# ML estimates for real and hypothetical materials

formula & method & remark & CBO (second layer relative to the first layer) [eV] \\
\hline
Hg0.3125Cd0.6875S0.125Te0.875/InSb on CdTe(110) & ML-HSE06 + spin-orbit coupling & this method failed a lab check & 0.1 \\
Cd$_x$Mg$_{1-x}$S (x = 0.1875)/Cd$_{0.4375}$Mg$_{0.5625}$S$_{0.0625}$Se$_{0.9375}$, coherently strained to (001)-oriented ZnSe & ML-HSE06 + spin-orbit coupling & this method failed a lab check & -0.4 \\
AlAs0.125Sb0.875/In0.5625Ga0.4375As0.5625Sb0.4375 on CdS(001) & ML-HSE06 + spin-orbit coupling & this method failed a lab check & -0.6 \\
Si$_{1-x}$Ge$_x$ (x = 0.09375)/In$_{0.3125}$Ga$_{0.6875}$As$_{0.5}$P$_{0.5}$, coherently strained to (001)-oriented In$_{0.3125}$Ga$_{0.6875}$As$_{0.5}$P$_{0.5}$ & ML-HSE06 + spin-orbit coupling & this method failed a lab check & 0.5 \\